Surrogate-model predictions

tetragonal zirconium monosulfide (001) grown on fcc gold (111)
functional: surrogate r2SCAN+rVV10
W_sep: 0.96 J/m^2

P6/mmm ScB2(0001) on Pm-3n Nb3Ge(111)
functional: surrogate r2SCAN+rVV10
W_sep: 6.04 J/m^2

cubic SrTl (110) grown on cubic strontium zirconate (110)
functional: surrogate r2SCAN+rVV10
remark: this method failed a lab check: work of separation
W_sep: 1.44 J/m^2

cubic Co2MnGa (111) grown on hexagonal niobium nitride (10-11)
functional: surrogate r2SCAN+rVV10
W_sep: 4.28 J/m^2